Neural-network predictions (not simulated directly)

ML-HSE06+D3 run on ordered CrGa₀.₅Al₀.₅O₃ [P2₁/c, No. 14] finished: estimated band gap = 4.63 eV
ML-HSE06 run on RbCdCl3 [C2/c] finished: estimated band gap = 4.74 eV
ML-DD-r²SCANH with spin-orbit coupling run on CaSi₂O₅ [Pnma, No. 62] finished: estimated band gap = 9.18 eV
ML-HSE06 run on BiZr₂NbO₈ [P1̄, No. 2] finished: estimated band gap = 3.84 eV
ML-HSE06 run on PdCuS [P4/nmm, No. 129] finished: estimated band gap = 0.00 eV
ML-HSE06 run on ZrTeSe2 [P-1] finished: estimated band gap = 0.41 eV
ML-HSE06 run on Ca3Ga3TaSi2O14 [P321] finished: estimated band gap = 5.90 eV
ML-HSE06 run on BInGa₂N₄ [I4̄2m, No. 121] finished: estimated band gap = 2.82 eV
ML-HSE06 run on Mg₂PaHfN₄ [P2/m, No. 10] finished: estimated band gap = 0.00 eV
ML-HSE06 run on NaCd₂AgRu₂Cl₁₄ [P2/m, No. 10] finished: estimated band gap = 1.29 eV
ML-HSE06 run on CsK₂Ag₃P₂ [R3̄m, No. 166] finished: estimated band gap = 1.79 eV
ML-HSE06 with spin-orbit coupling run on Ba₂PbSb₂ [Immm, No. 71] finished: estimated band gap = 0.00 eV